Rough figures, taken from calculations and perturbed at random

| compound | case | functional | remark | result |
|---|---|---|---|---|
| θ-Al2O3 | H_i in charge state +1 | approximate r2SCAN | - | migration energy (along [0 1 0]) 0.25 eV |
| monoclinic HfO2 | Al_Hf-Zr_Hf complex | approximate HSE06 | the host may rearrange around Al_Hf–Zr_Hf(+1) | transition level above valence band (+1/0) 0.31 eV |
| Hf0.5Zr0.5O2 in hafnia's polar orthorhombic form, with Hf and Zr in alternate (001) planes | nearest-neighbor pair of a Sr_Hf substitution and C substituting for O | approximate HSE06 | C_O–Sr_Hf(+4) may not be converged; the host may rearrange around C_O(+6); C_O(+6) may not be converged | binding energy (positive if they attract) (C_O(+6) + Sr_Hf(-2) → C_O–Sr_Hf(+4)) 2.97 eV |